- NiTiO3(0001) [R-3]/Si(100) [Fd-3m] interface: ML-r2SCAN+rVV10 (remark: this method failed a lab check) ideal work of separation 1.63 J/m²
- NaPtPdO6 [P-31c]: ML-DFT-HSE06 predicted band gap 0.06 eV
- AgH2 [P21/m]: ML-r2SCAN+rVV10 (remark: without LO-TO splitting) highest Γ-point phonon frequency 2179 cm^-1
- amorphous Hf52Al42Ta6 oxide: ML-r2SCAN with HSE06's shift (remark: a learned potential made the glass; this method failed a lab check) predicted optical band gap (Tauc) 5.33 eV
- EuGeOF4 [Pbcm]: ML-DFT-r2SCAN static relative permittivity 8.7
- TiHfGaC [P63mc]: ML-r2SCAN, quasi-harmonic to first order mean linear thermal expansion coefficient at 300 K from r2SCAN 7.1 ppm/°C
- a-Te-Ti-S-Se (27 at.% Ti, 20 at.% S and 7 at.% Se, balance Te): ML-DFT-r2SCAN (remark: a learned potential made the glass) static dielectric constant 25.2
- V2O5 [Cc], vanadium-site molybdenum (Mo_V): ML-r2SCAN with HSE06 band edges (remark: further charges may be stable) charge-state transition level (+/0) referenced to the VBM 2.60 eV
- Be2GeSiP4 [I-4], Ge and Si on each other's sites, charge: 0: ML-DFT-r2SCAN energy required to interchange two atoms on nearby lattice sites -0.03 eV
- CsLu5S8 [C2/m], Lu on Cs's site: an ML model of the study of a defect (r2SCAN+rVV10, against HSE06's band edges, with one trapped carrier's self-interaction removed) (remark: further charges may be stable) defect formation energy E_f (E_F at midgap, most favorable chemical potentials) 0.74 eV
- Cu3Pd [Pmmn], (100) surface: an ML model of the study of adsorption in HSE06+D4 (starting from r2SCAN's structures) ΔE_ads of S (HSE06-D4) -1.58 eV
- NaMg3Al8 [P3m1]: ML-r2SCAN+rVV10 predicted band gap 0.00 eV
- LaInO3(001) (orthorhombic perovskite structure)/K(110) interface: ML-r2SCAN+rVV10 with HSE06 band edges electron injection barrier 0.85 eV
- Bi2TiWO8 [P2221]: ML-DFT-r2SCAN effective mass (holes) 2.28 m_0
- La2O3 [Pbcn], (100) surface: ML-DFT-r2SCAN E_vac − E_VBM 4.30 eV
- amorphous aluminum indium niobium oxide (Al0.38In0.35Nb0.27O1.77): ML-r2SCAN+rVV10 (remark: a learned potential made the glass) mass density (ρ) 5.01 g/cm³